Learned estimates of DFT results for real and hypothetical materials (not calculations)

The (10-1) surface of Sr2LuRuO6 (P21/c) (from the bulk band edges) was studied in ML-DFT-HSE06, where its ionization potential equals 6.38 eV.
the triclinic S₆TaV (100) surface (P1̄) (from the bulk band edges) was studied in ML-r²SCAN+rVV10, where its ionization potential equals 5.11 eV.